Estimates from a network trained on simulations for real and hypothetical materials

Calculations on BiRhS [P2_13, #198] with ML-r2SCAN yield an electronic permittivity by r2SCAN of 24.6.
Calculations on C15H12N2O2S [R3m] with ML-HSE06 yield an electronic permittivity of 2.95.
Calculations on Ca7Zr(BO3)6 [R-3, #148] with ML-r2SCAN yield an electronic permittivity of 3.00.
With ML-HSE06, we obtain for Mg2Si5O12 [I4_1/amd, #141] an electronic permittivity of 2.38.
Calculations on CaMgSe2 [R3m, #160] with ML-HSE06 yield an electronic permittivity of 5.06.
With ML-HSE06, we obtain for TlGa(SO4)2 [I4/mmm] an electronic permittivity of 2.81.
With ML-HSE06, we obtain for BaIn2SnO6 [R3] an electronic permittivity of 3.91.
With ML-r²SCAN and r²SCAN+rVV10, we obtain for SrSn2S3 [P2_1/m, #11] an electronic permittivity of 8.6.